ML-HSE06, on the structure from r2SCAN predicts that YSc₅Mn₆P₂O₂₂ (P1, No. 1) has an electronic permittivity of 4.0.
ML-r2SCAN gives SnTiN (Pmmn, No. 59) a phonon-limited resistivity at 300 K of 24 μΩ cm.
ML-r2SCAN predicts that the ZrGe₂/InAs (001) contact has an interface energy of 0.0 J/m².
ML-r2SCAN predicts that Na₁₄Hg₈Ge₇Se₂S₃₂ (I4̄2m, No. 121) has a static permittivity of 12.